Machine-learning estimates for known or invented materials (not first-principles results).

ML-r²SCAN shifted to the HSE06 gap run on monoclinic Li3SiP2 [C2/m] finished: refractive index at 589 nm = 3.1